At the ML-DFT (r2SCAN) level, YPt3/ZnS (110) shows an interface energy of 0.37 J/m².
According to ML-DFT (r2SCAN), CaAl2 on ZnTe(110) has an interface energy of -0.37 J/m².
At the ML-DFT (r2SCAN) level, YSe on Si(001), with segregated Li shows an interface energy of 0.31 J/m².
At the ML-DFT (r2SCAN) level, FeGe/AlN (0001) shows an interface energy of 2.42 J/m².
At the ML-DFT (r2SCAN) level, Ta2B/Ge (001) shows an interface energy of 1.37 J/m².
According to ML-DFT (r2SCAN), Pt2Si on AlGaSb2(110) has an interface energy of 0.26 J/m².
According to ML-DFT (r2SCAN), IrSi/AlGaSb2 (110) has an interface energy of 0.87 J/m².
At the ML-DFT (r2SCAN) level, YCu5/ZnS (110) shows an interface energy of -0.30 J/m².
According to ML-DFT (r2SCAN), Ti4P3 on AlGaAs2(001) has an interface energy of 0.85 J/m².
According to ML-DFT (r2SCAN), Mo3S4 on InP(001) has an interface energy of 0.63 J/m².
According to ML-DFT (r2SCAN), AuPb2/Ge (001) has an interface energy of 0.62 J/m².
According to ML-DFT (r2SCAN), ErAu/CdSe (10-10) has an interface energy of -1.04 J/m².
According to ML-DFT (r2SCAN), ZrNi2Ga/6H-SiC (000-1) has an interface energy of 1.33 J/m².
At the ML-DFT (r2SCAN) level, IrO2/Si (001), with Ag segregation shows an interface energy of -3.88 J/m².
According to ML-DFT (r2SCAN), TaSi2 on GaP(110) has an interface energy of 1.52 J/m².
At the ML-DFT (r2SCAN) level, ScNiSi/α-Ga2O3 (0001) shows an interface energy of -3.04 J/m².